V6GaLaO12 (space group P-31m) / ML-r2SCANh (remark: without LO-TO splitting) / maximum zone-center phonon frequency (no LO-TO splitting) 704 cm⁻¹